Q: What does ML-r2SCAN+rVV10 give for the (001) surface of CdGaSbTe (space group Pmn21)?
A: The VBM depth below vacuum is 4.94 eV.

Task: estimate the ML-DFT (r2SCAN) result for amorphous Ta54Al46 oxide (remark: a learned potential made the glass).
Answer: static relative permittivity 12.7

Task: estimate the ML-DFT (r2SCAN) result for a (0001) slab of Ti8CN4 (space group R-3m, rhombohedral).
Answer: specific surface energy 2.67 J/m2

Task: estimate the ML-r2SCAN+rVV10 result for Sc3BSe6 (space group C2/m).
Answer: formation enthalpy -1.44 eV atom⁻¹

Q: What does ML-r2SCAN+rVV10 with HSE06 band edges give for copper replacing gallium (CuGa) in chalcopyrite InGaAs2 (in the growth environment that most promotes this defect) (remark: further charges may be stable)?
A: The formation energy (EF = Eg/2) is 1.02 eV.

Task: estimate the ML-r2SCAN with HSE06's shift result for amorphous Si60Al22Ti18 oxynitride with 30% N (remark: a learned potential made the glass; this method failed a lab check).
Answer: predicted Tauc optical gap 3.70 eV

Q: What does ML-DFT (r2SCAN) give for a neutral vacancy on the oxygen sublattice (VO) in Mg21O20 (space group Pmmm, orthorhombic) (O-rich conditions)?
A: The formation energy E_f is 6.29 eV.

Task: estimate the ML-DFT (r2SCAN) result for BaAlSn2 (space group Cmcm, orthorhombic).
Answer: unscreened plasma frequency 4.49 eV